Within ML-DFT (r2SCAN), a-C16Co46Ta14Zr24 (remark: a learned potential made the glass) is found to have an energy of formation ΔEf of -0.12 eV/atom. Within ML-r2SCAN+rVV10, non-crystalline Hf0.38Al0.32Y0.3O1.69 (remark: a learned potential made the glass) is found to have an energy of formation ΔEf of -3.64 eV/atom.